None of the values below was calculated or measured; each is a machine-learned estimate of what the named method would yield. Some random noise has been added.

The predicted pair dissociation energy (energy needed to split the neutral pair into isolated neutral defects) for a pair of adjacent defects in zinc-blende GaAs comprising one Ge atom in place of a host Ga atom and vanadium occupying one Ga site, using surrogate HSE06, is 0.5 eV.
The surrogate HSE06 functional places the neutral-state binding energy for one As atom in place of a host Se atom immediately neighbouring a single P atom replacing Se in zinc-blende ZnSe at about 0.2 eV.
For the Co_Zn substitutional defect and Ca on the Zn sublattice on neighbouring sites in zinc-blende ZnS, we find the surrogate HSE06 association energy (energy released on pairing, with all species neutral) to be 0.7 eV.
Entry for the nearest-neighbour configuration of substitutional Ni on the B site and an interstitial Ru atom in zinc-blende BAs: surrogate HSE06 neutral-state binding energy = 1.9 eV.
Our surrogate HSE06 estimate of the pair stabilization energy (energy saved by combining two neutral defects into a neutral complex) for the defect formed when a single Sn vacancy captures interstitial Cu in SnO is 1.0 eV.
Here the pair stabilization energy (energy saved by combining two neutral defects into a neutral complex) for Re substituting for Mo and a single Ca atom replacing Mo side by side in monolayer MoS2 is given by surrogate HSE06 as 0.8 eV.
In surrogate HSE06, the neutral-pair binding energy (positive when the pair is more stable than its separate neutral parts) associated with the 1NN complex of Pt on the In sublattice with a vacancy left by a missing Ga atom in InGaAs2 is 0.22 eV.
Applied to one Te atom in place of a host O atom adjacent to P at a site normally held by Sn in SnO2 (P42/mnm), surrogate HSE06 gives the pair binding energy (neutral charge states, negative if unbound) as about 1.8 eV.
For the binding energy (cost of moving the two defects far apart, all species neutral) of the N_i defect directly beside the Ti_Si substitutional defect in 4H-SiC, surrogate HSE06 yields 1.58 eV.
Question: For interstitial Ta next to interstitial C in ZnS (F-43m), what is the binding energy (cost of moving the two defects far apart, all species neutral) in surrogate HSE06? Answer: about 4.70 eV.
For reference, the surrogate HSE06 pair binding strength (energy by which the neutral pair lies below its separate neutral constituents) for a defect pair in monolayer WSe2 with an adsorbed Al atom next to substitutional Li on the W site is about 3.56 eV.
The surrogate HSE06 binding energy (cost of moving the two defects far apart, all species neutral) for a single Cu atom replacing Mo next to Sn substituting for Mo in monolayer MoSe2 is 1.13 eV.
Checked the surrogate HSE06 binding energy (cost of moving the two defects far apart, all species neutral) for F at an interstitial site next to Pt occupying one Mo site in MoS2 (P63/mmc) and got 1.1 eV.
Based on surrogate HSE06, the pair binding energy for the 1NN complex of Y on the Si sublattice with a single Zn interstitial in ZrSiO4 (I41/amd) (remark: all defects neutral) is estimated at about 6.7 eV.
When one C atom in place of a host O atom and interstitial Sc on neighbouring sites in rutile SnO2 (remark: all defects neutral) is treated with surrogate HSE06, the defect-pair binding energy is 2.7 eV.
Our surrogate HSE06 estimate of the binding energy (drop in energy from two distant neutral defects to one neutral pair) for the 1NN complex of an extra Li atom between lattice sites with one Sb atom in place of a host O atom in SnO is about 1.3 eV.
What does surrogate HSE06 give for the association energy (energy released on pairing, with all species neutral) of a vacancy left by a missing O atom in hafnon, HfSiO4 after capturing interstitial Co? about 3.4 eV.
The surrogate HSE06 data give the neutral-pair binding energy (positive when the pair is more stable than its separate neutral parts) for Cl substituting for As and Co at an interstitial site side by side in zinc-blende GaAs as 0.90 eV.
